Estimated by a model fitted to DFT

tetragonal YSi2(001)/tetragonal Ba2SnO4(001) interface
functional: estimated r2SCAN+rVV10
remark: this method failed a lab check: work of separation
work of separation: 0.89 J/m²

hexagonal Pm(0001)/hexagonal Si3N4(0001) interface
functional: estimated r2SCAN+rVV10
remark: this method failed a lab check: work of separation
work of separation: 3.16 J/m²

Au(001)/FeB-structured HfSi(210)
functional: estimated r2SCAN+rVV10
remark: this method has passed no lab check, and failed one on pairs that react
work of separation: 2.75 J/m²

Fd-3m Bi2Ir2O7(111) on C2221 Y3TaO7(110)
functional: estimated r2SCAN+rVV10
remark: this method failed a lab check: work of separation
work of separation: 2.09 J/m²

tetragonal Ti2N(110)/cubic RbI(100) interface
functional: estimated r2SCAN+rVV10
remark: this method failed a lab check: work of separation
work of separation: 0.62 J/m²

TiN(001) on YPO4(100) (zircon structure)
functional: estimated r2SCAN+rVV10
remark: this method failed a lab check: a work of adhesion's change between two substrates
work of separation: 0.82 J/m²

cubic ScS(100)/orthorhombic HfSi2(010) interface
functional: estimated r2SCAN+rVV10
work of separation: 3 J/m²

β-Zr2N2S(0001)/SiC(100) (F-43m) interface
functional: estimated r2SCAN+rVV10
work of separation: 3.07 J/m²

orthorhombic Nb3B4(001)/rhombohedral Y2C(10-14) interface
functional: estimated r2SCAN+rVV10
work of separation: 2.76 J/m²

F-43m HfPdSn(100) on R-3m LaCuO2(01-12)
functional: estimated r2SCAN+rVV10
work of separation: 1.57 J/m²

I4/mcm Co2B(101) on P-3m1 SrZn2P2(10-11)
functional: estimated r2SCAN+rVV10
remark: this method failed a lab check: work of separation
work of separation: 2.06 J/m²

P-6m2 WC(10-11) on Fm-3m Ni(100)
functional: estimated r2SCAN+rVV10
work of separation: 4.58 J/m²

cubic NbO(100)/chalcopyrite AgInTe2(001) interface
functional: estimated r2SCAN+rVV10
remark: this method failed a lab check: work of separation
work of separation: 2.08 J/m²

trigonal Si3N4(10-10)/orthorhombic Sr2Nb2O7(010) interface
functional: estimated r2SCAN+rVV10
work of separation: 1.8 J/m²

rhombohedral BiAlO3(11-20)/rhombohedral KErS2(0001) interface
functional: estimated r2SCAN+rVV10
work of separation: 0.46 J/m²

NiAl(110) on OsO2(110) (rutile structure)
functional: estimated r2SCAN+rVV10
remark: this method has passed no lab check, and failed one on pairs that react
work of separation: 2.54 J/m²

orthorhombic V6Si5(010)/face-centered cubic Pd(111) interface
functional: estimated r2SCAN+rVV10
work of separation: 4.62 J/m²

body-centered cubic Ta(110)/tetragonal TaMoN(001) interface
functional: estimated r2SCAN+rVV10
work of separation: 3.05 J/m²

tetragonal Ta2Si(112)/hexagonal V2AlC(0001) interface
functional: estimated r2SCAN+rVV10
work of separation: 4.99 J/m²

I4/mcm Ta2B(001) on Pnma SrHfO3(010)
functional: estimated r2SCAN+rVV10
remark: this method failed a lab check: work of separation
work of separation: 2.58 J/m²

tetragonal Ti5Te4(110)/hexagonal SrAg5(10-10) interface
functional: estimated r2SCAN+rVV10
work of separation: 1.02 J/m²

orthorhombic Sr3As4(110)/tetragonal PrOCl(001) interface
functional: estimated r2SCAN+rVV10
work of separation: 0.46 J/m²

GdFeO3-type SrRuO3(010)/tetragonal Pd4Se(100) interface
functional: estimated r2SCAN+rVV10
work of separation: 2.41 J/m²

ε-Cu15Si4(110)/trigonal CaZn2As2(10-11) interface
functional: estimated r2SCAN+rVV10
remark: this method failed a lab check: work of separation
work of separation: 1.49 J/m²

P-3m1 CaMg2Sb2(0001) on Fd-3m Si(111)
functional: estimated r2SCAN+rVV10
work of separation: 1.54 J/m²

orthorhombic Cr3C2(101)/cubic La(111) interface
functional: estimated r2SCAN+rVV10
work of separation: 3.3 J/m²

I4/m Ti5Se4(100) on I4/mmm Na2HgO2(001)
functional: estimated r2SCAN+rVV10
remark: this method failed a lab check: work of separation
work of separation: 1.01 J/m²

P42/mnm MnO2(100) on P21/c La2SiO5(010)
functional: estimated r2SCAN+rVV10
work of separation: 1.15 J/m²

Pnma CoB(001) on P63/mmc LiNbO2(0001)
functional: estimated r2SCAN+rVV10
remark: this method failed a lab check: work of separation
work of separation: 1.38 J/m²

tetragonal CuAl2(101)/tetragonal NbAs(103) interface
functional: estimated r2SCAN+rVV10
work of separation: 1.86 J/m²

α-CaF2(111)/cubic Ar(111) interface
functional: estimated r2SCAN+rVV10
work of separation: 0.17 J/m²

cubic ZrN(100)/cubic CdF2(111) interface
functional: estimated r2SCAN+rVV10
remark: this method failed a lab check: work of separation
work of separation: 1.92 J/m²